Surrogate-model predictions for known or invented materials.

tetragonal La$_{2}$Ti$_{2}$O$_{5}$S$_{2}$ (I4/mmm, tetragonal) by ML-r²SCAN, of the electrons alone, at long wavelengths => optical anisotropy Δn 0.051
monoclinic CdTcF$_{5}$ (P2$_{1}$/c, monoclinic) by ML-r²SCAN+U shifted to the HSE06 gap => estimated onset–gap separation (E$_{onset}$ − E$_{gap}$) 0.116 eV
hexagonal Y$_{4}$Fe$_{16}$Co$_{9}$Cu$_{9}$ (P6$_{3}$/mmc, hexagonal) by ML-r²SCAN => compressional wave velocity 5.30 km/s
monoclinic KAlTl$_{3}$GeF$_{11}$ (C2/c, monoclinic) by ML-r²SCAN => n-type DOS effective mass 1.32 m0
glassy 25.3La$_{2}$O$_{3}$–37.3HfO$_{2}$–29.3SiO$_{2}$–8Al$_{2}$O$_{3}$ (mol%) by ML-r²SCAN+rVV10 (remark: a learned potential made the glass) => ⟨CN_cation⟩ 5.85
K2Na4Co3Si3S12 (Pmn21) by ML-r²SCAN => average acoustic velocity 2.62 km/s
CrSnBS4 (P21) by ML-r²SCAN+rVV10 and r²SCAN => maximum IR mode intensity 731 km/mol
BaSrZn2 (Amm2) by ML-r²SCAN => E$_{coh}$ with spin-orbit coupling 1.89 eV/atom